| formula | symmetry | theory | density of electronic states at εF [per eV per atom] |
|---|---|---|---|
| CoRuAlGe (cobalt ruthenium aluminum germanide) | #216 | ML-r²SCAN | 0.264 |
| TbNi2B2N | #139 | ML-r²SCAN | 0.473 |
| LaPd4Au2 intermetallic | #139 | ML-r²SCAN | 0.359 |
| Ca2Pd3SbGe4 | #115 | ML-r²SCAN | 0.341 |
| CaPdZnIn intermetallic | #47 | ML-r²SCAN | 0.387 |
| Fe5Cu6O4S7 | #74 | ML-r²SCAN | 0.228 |
| Cu10Ir6Ru9O40 | C2/m | ML-r²SCAN | 0.261 |
| Rh2Se3 | R-3c | ML-r²SCAN | 0.0657 |
| TiTa3C2 | P21/c | ML-r²SCAN | 0.420 |
| Y2Co4Cu2Pd intermetallic | #139 | ML-r²SCAN | 0.456 |
| Mn2Co2GeSi | #26 | ML-r²SCAN | 0.248 |
| CuAs2 | C2/m | ML-r²SCAN | 0.300 |
| Ca8Cu3In2 | Cmmm | ML-r²SCAN | 0.619 |
| Pt2AuB2 (platinum gold boride) | #139 | ML-r²SCAN | 0.208 |
| Ba8La6Cu5SnRu3 | C2/m | ML-r²SCAN | 0.698 |
| Y4MgRu3 intermetallic | #123 | ML-r²SCAN | 0.533 |